# Learned estimates of DFT results for known or invented materials (not calculations)

crystal & symmetry & theory & formation enthalpy [eV atom⁻¹] \\
\hline
La$_{3}$TlO & Pm$\bar{3}$m & ML-r²SCAN & -1.5 \\
Sr$_{6}$CdCe(BO$_{3}$)$_{6}$ & R$\bar{3}$ & ML-r²SCAN & -3.0 \\
MgTiN$_{2}$ & I$\bar{4}$2d & ML-r2SCAN+rVV10 & -1.5 \\
Ca6Ga18Ir7Ru2Au9 & P-1 & ML-r²SCAN & -0.6 \\
Sr$_{2}$Ca$_{4}$Zn$_{3}$Si$_{3}$S$_{15}$ & P$\bar{1}$ & ML-r2SCAN+rVV10 & -1.6 \\
GaSiGe$_{3}$Rh$_{5}$ & Cmmm & ML-r²SCAN & -0.5 \\
Sc$_{3}$VAsO$_{4}$ & Fd$\bar{3}$m & ML-r²SCAN & -2.9 \\
Pt8GaAl2 & Immm & ML-r²SCAN & -0.6 \\
Zn$_{2}$Ge$_{7}$ & Pmma & ML-r²SCAN & 0.0 \\
Th$_{5}$SbTe$_{4}$ & I4/m & ML-r2SCAN+rVV10 & -1.2 \\
TiNiRhSi$_{2}$ & I$\bar{4}$m2 & ML-r²SCAN & -0.8 \\
Ti$_{2}$(CN$_{2}$)N$_{2}$ & P$\bar{3}$m1 & ML-r²SCAN & -1.1 \\
Cs6La21Zr4N29 & R-3m & ML-r²SCAN & -1.4 \\
Mg$_{15}$CoO$_{16}$ & P4/mmm & ML-r2SCAN+U & -3.0 \\
MgAl$_{4}$ & P6/mmm & ML-r²SCAN & 0.1 \\
Rb$_{2}$Ag$_{3}$ZnF$_{12}$ & R$\bar{3}$m & ML-r²SCAN & -1.9 \\